Neural-network predictions for known or invented materials (not simulated directly):

Compound & Method & Remark & Work of separation [J/m²] \\
\hline
P6/mmm MgB2(0001) on P63/mmc Ti3SiC2(0001) & ML-r2SCAN+rVV10 & this method failed a lab check & 6.8 \\
film of ZrOS (100) [P213] on PbZrO3 (100) [Pbam] & ML-r2SCAN+rVV10 & this method failed a lab check & 1.4 \\
film of SnS2 (0001) [P-3m1] on 4H SiC (10-10) & ML-r2SCAN+rVV10 & this method failed a lab check & 1.2 \\
film of BaZrO3 (110) [Pm-3m] on Zr (0001) [P63/mmc], fit 4 & ML-r2SCAN+rVV10 & this method failed a lab check & 2.3 \\
film of SiGe (110) [F-43m] on HgCdTe2 (112) [P-4m2] [zincblende (110)] & ML-r2SCAN+rVV10 & this method failed a lab check & 1.1 \\
film of Nd2O2Se (01-11) [P-3m1] on BaTiO3 (100) [P4mm], fit 4 & ML-r2SCAN+rVV10 & this method failed a lab check & 1.6 \\
film of C (0001) [P63/mmc] on PbF4 (001) [I4/mmm], fit 2 & ML-r2SCAN+rVV10 & this method failed a lab check & 0.5 \\
P-3m1 AgScSe2(10-12) on Fd-3m Ge(111) & ML-r2SCAN+rVV10 & this method failed a lab check & 1.2 \\
film of BaZrO3 (110) [Pm-3m] on LaBi (100) [Fm-3m] & ML-r2SCAN+rVV10 & this method failed a lab check & 1.0 \\
film of BaMoO3 (111) [Pm-3m] on BP (100) [F-43m], fit 2 & ML-r2SCAN+rVV10 & this method failed a lab check & 3.0 \\
film of SrZrO3 (001) [Pnma] on Zr2Ni (101) [I4/mcm] & ML-r2SCAN+rVV10 & this method failed a lab check & 2.3 \\
film of Y2Si2O7 (110) [C2/m] on Bi2TeO6 (111) [Cmce] & ML-r2SCAN+rVV10 & this method failed a lab check & 1.4 \\
film of NbBO4 (110) [I41/amd] on PdCu3 (111) [Pm-3m] & ML-r2SCAN+rVV10 & this method failed a lab check & 1.3 \\
film of BaF2 (110) [Fm-3m] on Ga2AsP (100) [P-4m2] [zincblende (110)] & ML-r2SCAN+rVV10 & this method failed a lab check & 0.8 \\
film of Ru (0001) [P63/mmc] on Nb2AlC (0001) [P63/mmc], fit 2 & ML-r2SCAN+rVV10 & this method failed a lab check & 5.9 \\
Fm-3m NiSi2(110) on Pbcn Rh2O3(001) & ML-r2SCAN+rVV10 & this method failed a lab check & 3.1 \\